ML estimates for materials that may not exist (not calculations).

monoclinic Ba2GeTe3 [C2/c, no. 15] by ML-r²SCAN+rVV10 → effective hole mass 1.84 mₑ
ZrFeIrAl [P-1] by ML-HSE06 hybrid DFT → estimated band-gap energy 0.11 eV
ScLaNi4 [Pmmm] by ML-r2SCAN meta-GGA → rigidity modulus 36.4 GPa
cubic MgIn2S4(100)/rhombohedral MgTiO3(01-12) heterostructure by ML-r²SCAN+rVV10 with HSE06 band edges → valence-band edge of MgIn2S4 above that of MgTiO3 1.57 eV
orthorhombic molybdenum oxydichloride (MoOCl2) [Immm, no. 71] by ML-r²SCAN+rVV10 → rigidity modulus 34.0 GPa
non-crystalline 44.2Y2O3·22.5La2O3·33.3SiO2 by ML-r2SCAN meta-GGA (remark: a learned potential made the glass) → formation energy per atom -3.47 eV/atom
triclinic MgTiOsSn [P-1, no. 2] by ML-r2SCAN meta-GGA → E_f -0.27 eV/atom
RbLiTiS3 [C2/c], (30-1) surface by ML-r²SCAN+rVV10 → specific surface energy 0.43 J/m^2